Estimated by a model fitted to DFT

Task: estimate the estimated HSE06 result for the complex formed by an O interstitial and substitutional Al on the Hf site in monoclinic hafnium(IV) oxide.
Answer: binding energy (positive if they attract) (Fermi level at mid-gap) 0.03 eV